Rough figures, taken from calculations and perturbed at random.

Result for an amorphous Ti₀.₅₀Si₀.₅₀ contact on Si (sample 6) with As in place of the Si atom at site 13 in the film (adjacent to 6 Ti and 2 Si), approximate r²SCAN (VASP, relaxed) level, electron barrier height shift: about -0.02 eV.
Turning to Al substituting for Si in plane 2 (site 1, 4 Si neighbors) at the a-Ti₀.₅₀Si₀.₅₀/Si interface, sample 14, the approximate r²SCAN (VASP, relaxed) electron barrier height shift amounts to about 0.18 eV.
The approximate r²SCAN (VASP, unrelaxed) prediction for the electron barrier height shift of substitutional As on Si site 1 (3 Ti, 2 Ge and 1 Si neighbors) in plane 1 of the amorphous Ti₀.₆₂(Si,Ge)0.38/Si₀.₅Ge₀.₅ interface (sample 3) is -0.29 eV.
Checked the approximate r²SCAN (VASP, relaxed) electron barrier height shift for C substituting for Si in plane 3 (site 1, 4 Si neighbors) at the a-Ni₀.₅₀Si₀.₅₀/Si interface, sample 1 and got about -0.07 eV.
For B substituting for Si in plane 2 (site 1, 4 Si neighbors) at the a-Zr₀.₅₀Si₀.₅₀/Si interface, sample 3, the electron barrier height shift at the approximate r²SCAN (VASP, relaxed) level of theory is about 0.32 eV.
With the approximate r²SCAN (VASP, relaxed) functional, the electron barrier height shift for the selenium impurity replacing germanium at site 35, surrounded by 6 Ti and 2 Ge, inside the amorphous Ti₀.₅₀(Si,Ge)0.50 film contacting Si₀.₅Ge₀.₅ (wide sample 10) works out to about -0.07 eV.
For substitutional Ga on Ge site 3 of plane 5, with 1 Ge and 3 Si nearest neighbors, in sample 4 of an amorphous Ti₀.₅₀(Si,Ge)0.50 contact to Si₀.₅Ge₀.₅, approximate r²SCAN (VASP, relaxed, k points: 6) gives the electron barrier height shift as about 0.7 eV.
The approximate r²SCAN (VASP, unrelaxed, k points: 3) prediction for the electron barrier height shift of substitutional As on Si site 1 of plane 4, with 4 Si nearest neighbors, in wide sample 5 of an amorphous Ti₀.₅₀Si₀.₅₀ contact to Si is -0.45 eV.
If you need the electron barrier height shift for Al for Ge in the film (site 6, with 7 Ti and 2 Si as neighbours) at a contact of amorphous Ti0.62(Si,Ge)0.38 on Si0.5Ge0.5, sample 4, approximate HSE06 (VASP, unrelaxed) gives about 0.00 eV.
Estimated electron barrier height shift for substitutional Al on Ge site 4, coordinated by 1 Ti, 1 Ge and 3 Si, in atomic layer 3 of the Si₀.₅Ge₀.₅/amorphous Ti₀.₃₃(Si,Ge)0.67 interface (sample 4) (approximate HSE06 + spin-orbit coupling): 0.5 eV.
The approximate r²SCAN (VASP, unrelaxed, k points: 2, spin orbit: False) result for the electron barrier height shift of Sn substituting for Si in plane 4 (site 1, 4 Si neighbors) at the a-Mo₀.₃₃Si₀.₆₇/Si interface, sample 2 is about -0.1 eV.
Method: approximate HSE06 + spin-orbit coupling; property: electron barrier height shift; structure: B_Si at the a-Ti₀.₅₀(Si,Ge)0.50/Si₀.₅Ge₀.₅ contact (sample 13, plane 3, site 1, neighbours: 1 Ge, 3 Si); value: about 0.3 eV.
Property: electron barrier height shift; system: the in-film Se-on-Si substitution with 7 Ti and 2 Si neighbours at the a-Ti₀.₅₀Si₀.₅₀-on-Si contact (site 6, wide sample 3); approximate HSE06 + spin-orbit coupling value: 0.11 eV.
The table lists the approximate HSE06 + spin-orbit coupling electron barrier height shift for B_Si in the film at the a-Ti₀.₅₀(Si,Ge)0.50/Si₀.₅Ge₀.₅ interface (sample 1, site 2, neighbors: 2 Ti, 3 Ge, 2 Si) as about 0.2 eV.
For the electron barrier height shift for the in-film As-on-Si substitution with 7 Ti and 2 Si neighbours at the a-Ti₀.₅₀Si₀.₅₀-on-Si contact (site 23, wide sample 7), the approximate r²SCAN (Ansatz, on VASP's structure) value is -0.01 eV.
Q: What is the approximate r²SCAN (Ansatz, unrelaxed) electron barrier height shift for Al substituting for Si in plane 2 (site 3, 4 Si neighbors) at the a-Ni₀.₅₀Si₀.₅₀/Si interface, sample 4? A: about 0.12 eV.
For reference, the approximate HSE06 (VASP, unrelaxed, spin: True) electron barrier height shift for substitutional Ga on Si site 3 of plane 5, with 4 Si nearest neighbors, in wide sample 3 of an amorphous Ti₀.₅₀Si₀.₅₀ contact to Si is about 0.60 eV.
